{"formula": "trigonal YPdCu₂Sn₂", "sg": "P3m1, trigonal", "xc": "ML-r²SCAN", "lowest plasmon energy [eV]": 13.5}
{"formula": "orthorhombic LaRh₅P₂", "sg": "Immm, orthorhombic", "xc": "ML-r²SCAN", "lowest plasmon energy [eV]": 16.8}